Values estimated by a neural network for materials that may not exist.

When a film of Li₂CN₂(213) [I4/mmm] on GeSe(001) [Pnma] is calculated with ML-r2SCAN+rVV10 with HSE06 band edges, the valence offset (film less substrate) is -1.31 eV.